README: all listed values are machine-learned estimates of what the stated method would give and should not be cited as calculations or measurements. Some random noise has been added.

For the bromine–iron complex (Br_Se–Fe_i) in zinc-blende ZnSe, the binding energy of the complex (energy cost of separating the pair) for neutral pair from neutral constituents expected from ML-estimated HSE06 is 0.4 eV.
In the case of a defect pair of a ruthenium substitutional on lanthanum and a titanium substitutional on lanthanum (Ru_{La}–Ti_{La}) in rhombohedral LAO (R-3c), the binding energy Eb (neutral defects, > 0 is attractive) from ML-estimated HSE06 is 1.17 eV.
Result for a defect pair of a H interstitial defect and Co replacing Ge in zinc blende Si0.5Ge0.5 (F-43m, No. 216, an ordered alloy), ML-estimated HSE06 level, E_b (neutral defects, > 0 is attractive): 1.9 eV.
This section concerns the zinc interstitial held at a vacancy decorated with four Sb on adjacent substitutional sites in diamond cubic silicon (Fd-3m), whose capture energy (drop in energy on adding one neutral interstitial to the neutral cluster) in ML-estimated HSE06 is about 3.3 eV.
[ML-estimated HSE06] The binding energy of the complex (neutral defects, energy released on pairing) for Ag on Si's site next to Li on Si's site in 3C-SiC (F-43m) is 0.4 eV.
The ML-estimated HSE06 functional places the interstitial trapping energy (energy before capture minus energy after, neutral charge states throughout) for a vacancy whose nearest neighbours include three Ga in α-Ge after capturing tantalum at an interstitial site at 2.8 eV.
Going by ML-estimated r²SCAN+rVV10, the impurity-modified work of separation for the Cu(001)-on-B-terminated aluminium diboride-structured TiB₂(0001) interface carrying 8.8e14 nitrogen atoms per square centimetre (remark: this method has passed no lab check, and failed one on pairs that react) should be about 2.8 J m-2.
Next is a defect pair of a Ti interstitial defect and vanadium incorporated on the Mg sublattice in magnesium monoxide, where ML-estimated HSE06 puts the binding energy Eb for neutral pair from neutral constituents (positive = bound) at 4.7 eV.
The ML-estimated HSE06 result for the total cluster binding energy of the dopant-decorated vacancy C3SnV in silicon (remark: all defects neutral) is 1.9 eV.
